Neural-network predictions for materials that may not exist (not calculations):

ML-DFT-r2SCAN predicts that Ba1 O3 Se1 in Fdd2, #43 (remark: without LO-TO splitting) has a highest optical phonon frequency at Γ of 803 cm^-1.
ML-r2SCAN with HSE06 band edges predicts that vanadium incorporated on the Tb sublattice in Cl1 S1 Tb1 in C2/m, #12 (remark: further charges may be stable; 4f levels left out) has a (0/-) defect level above the top of the valence band of 2.28 eV.
ML-DFT-r2SCAN predicts that In1 Te3 Ti3 in P2_1/m, #11 has a bulk elastic modulus of 43.5 GPa.
ML-r2SCAN+rVV10 gives a BaSnO3(100)/BP(100) junction (remark: this method failed a lab check) an ideal work of separation of 2.66 J m-2.
ML-DFT-r2SCAN predicts that I1 Na2 O6 Sc1 in R3, #146 has an effective mass (holes) of 11.5 m_e.
ML-r2SCAN+rVV10 with HSE06 band edges gives CuZn(110) on top of ZrSiO4(101) (zircon type) an Ec − EF at the interface of 2.75 eV.
ML-DFT-r2SCAN predicts that a film of crystalline RuTa on a-Al2O3 (remark: a learned potential made the glass; this method failed a lab check) has an effective metal work function of 4.24 eV.
ML-DFT-r2SCAN gives Co2 Nb6 Ni1 Si3 Ta3 W3 in Cm, #8 an E_f of -0.38 eV/atom.
ML-r2SCAN and r2SCAN+rVV10 predicts that Ca1 S6 Te1 Y4 in P2_12_12_1, #19 has a static relative permittivity of 16.0.
ML-DFT-r2SCAN gives Sc2TaTi16C8N5 in R-3m a modulus of rigidity of 132 GPa.
ML-r2SCAN+rVV10 gives amorphous Si20.8La15.7Al2.7O43.7N17 (remark: a learned potential made the glass) a dens. of 4.51 g/cm³.
ML-DFT-HSE06 predicts that the (10-13) surface of NiTc2O8 in P-3m1 (from the bulk band edges) has an ionisation energy of 9.48 eV.